Estimated by a model fitted to DFT

## film of orthorhombic Zn2SnO4(101) [spinel (111)] on orthorhombic AlGaN2(010) [wurtzite (10-10)]
ML-predicted r2SCAN+rVV10 results
work of separation W_sep: 2.17 J m⁻²

## film of body-centered cubic Na(110) on monoclinic V2O5(001)
ML-predicted r2SCAN+rVV10 results
remark: this method failed a lab check: work of separation
work of separation W_sep: 2.89 J m⁻²

## Mo(110) on an orthorhombic perovskite-type LaInO3(001) substrate
ML-predicted r2SCAN+rVV10 results
remark: this method failed a lab check: a work of adhesion's change between two substrates
work of separation W_sep: 2.58 J m⁻²

## film of hexagonal LaZn5(0001) on trigonal SiO2(10-10)
ML-predicted r2SCAN+rVV10 results
remark: this method failed a lab check: work of separation
work of separation W_sep: 2.71 J m⁻²

## film of hexagonal BeO(10-10) on cubic CaSe(100)
ML-predicted r2SCAN+rVV10 results
work of separation W_sep: 1.07 J m⁻²

## film of orthorhombic SrSn(010) on rhombohedral As(0001)
ML-predicted r2SCAN+rVV10 results
work of separation W_sep: 0.77 J m⁻²

## Sc(0001) on B-ended MgB2(10−14) (aluminium diboride structure)
ML-predicted r2SCAN+rVV10 results
remark: this method has passed no lab check, and failed one on pairs that react
work of separation W_sep: 2.92 J m⁻²

## film of body-centered cubic Na(110) on rhombohedral Sb2Te3(0001)
ML-predicted r2SCAN+rVV10 results
remark: this method failed a lab check: work of separation
work of separation W_sep: 0.83 J m⁻²

## Pm-3m SrMg(110) on P63/mmc MnTe(0001)
ML-predicted r2SCAN+rVV10 results
remark: this method failed a lab check: work of separation
work of separation W_sep: 1.11 J m⁻²

## film of cubic antiperovskite Sr3BiN(110) on tetragonal Ba2PbO4(001)
ML-predicted r2SCAN+rVV10 results
work of separation W_sep: 1.09 J m⁻²

## film of trigonal V6C5(0001) on orthorhombic SrCO3(100)
ML-predicted r2SCAN+rVV10 results
remark: this method failed a lab check: work of separation
work of separation W_sep: 1.08 J m⁻²

## film of trigonal Tm2O2S(01-11) on rhombohedral Bi2Te2S(0001)
ML-predicted r2SCAN+rVV10 results
work of separation W_sep: 0.31 J m⁻²